Estimated by a model fitted to DFT

Task: estimate the ML-r2SCAN+rVV10 result for Sr2Ta2O7 (010) with a NaYS2 (10-14) overlayer.
Answer: work of interfacial separation 0.87 J m-2

Task: estimate the ML-r2SCAN+rVV10 result for Pnma GdGaO3(100) on Pa-3 RuS2(100).
Answer: work of interfacial separation 1.08 J m-2

Task: estimate the ML-r2SCAN+rVV10 result for PrN (100) with a SrRuO3 (010) overlayer (remark: this method failed a lab check: work of separation).
Answer: work of interfacial separation 2.83 J m-2

Task: estimate the ML-r2SCAN+rVV10 result for CdF2 (111) with a SnSe2 (0001) overlayer.
Answer: work of interfacial separation 0.38 J m-2

Task: estimate the ML-r2SCAN+rVV10 result for CaZn2As2 (0001) with a LaSeF (0001) overlayer.
Answer: work of interfacial separation 0.6 J m-2

Task: estimate the ML-r2SCAN+rVV10 result for Fm-3m PrH2(110) on Cmcm TaB(001).
Answer: work of interfacial separation 2.35 J m-2

Task: estimate the ML-r2SCAN+rVV10 result for Fm-3m DyH2(111) on Fddd TiGe2(010).
Answer: work of interfacial separation 1.65 J m-2

Q: What does ML-r2SCAN+rVV10 give for P-3m1 ZrTe2(0001) on R-3 CaSnF6(01-12) (remark: this method failed a lab check: work of separation)?
A: The work of interfacial separation is 0.15 J m-2.

Q: What does ML-r2SCAN+rVV10 give for LaInO3 (001) with a MnSb (10-10) overlayer (remark: this method failed a lab check: work of separation)?
A: The work of interfacial separation is 1.31 J m-2.

Task: estimate the ML-r2SCAN+rVV10 result for Im-3m Ta(111) on Fm-3m Rh2P(110).
Answer: work of interfacial separation 4.73 J m-2

Task: estimate the ML-r2SCAN+rVV10 result for MnO2 (100) with a Sn (101) overlayer (remark: this method failed a lab check: work of separation).
Answer: work of interfacial separation 1.24 J m-2

Task: estimate the ML-r2SCAN+rVV10 result for Fm-3m HgPo(110) on Ama2 Sr2GeSe4(010) (remark: this method failed a lab check: work of separation).
Answer: work of interfacial separation 0.69 J m-2

Task: estimate the ML-r2SCAN+rVV10 result for Ni5Ge3 (100) with a Pt2Si3 (0001) overlayer.
Answer: work of interfacial separation 3.35 J m-2

Task: estimate the ML-r2SCAN+rVV10 result for ZnIn2Te4 (100) with a Xe (100) overlayer.
Answer: work of interfacial separation 0.16 J m-2

Q: What does ML-r2SCAN+rVV10 give for Cu2ZnSnSe4 (100) with a Ba2NF (10-14) overlayer?
A: The work of interfacial separation is 1.43 J m-2.

Task: estimate the ML-r2SCAN+rVV10 result for InN (10-10) with a Nb2B3 (010) overlayer (remark: this method failed a lab check: work of separation).
Answer: work of interfacial separation 3.16 J m-2

Q: What does ML-r2SCAN+rVV10 give for P63/mmc NbSe2(0001) on P63/mcm Sc5Ge3(0001)?
A: The work of interfacial separation is 2.23 J m-2.

Task: estimate the ML-r2SCAN+rVV10 result for P4/nmm CaHCl(001) on I41/a BaMoO4(112).
Answer: work of interfacial separation 0.6 J m-2

Task: estimate the ML-r2SCAN+rVV10 result for P63/mmc Hf(10-11) on P63/mmc NbSe2(0001).
Answer: work of interfacial separation 2.96 J m-2

Q: What does ML-r2SCAN+rVV10 give for Nb (110) with a Ti3B4 (001) overlayer?
A: The work of interfacial separation is 3.52 J m-2.

Task: estimate the ML-r2SCAN+rVV10 result for Nb3Al2C (100) with a Nb3Ge (100) overlayer.
Answer: work of interfacial separation 4.49 J m-2

Q: What does ML-r2SCAN+rVV10 give for LiBr (110) with a RuSi (110) overlayer?
A: The work of interfacial separation is 0.44 J m-2.

Task: estimate the ML-r2SCAN+rVV10 result for NiAl(110) on HfO2(110) (polar orthorhombic hafnia structure) (remark: this method failed a lab check: a work of adhesion's change between two substrates).
Answer: work of separation (WoS) 1.74 J m-2

Task: estimate the ML-r2SCAN+rVV10 result for the Pt (001)/Ti2N (110) (anti-rutile type) interface (remark: this method has passed no lab check, and failed one on pairs that react).
Answer: work of separation (WoS) 5.18 J m-2